Q: What does ML-r2SCAN meta-GGA give for Nb2CeSi6 (space group P6/mmm)?
A: The incompressibility K is 143 GPa.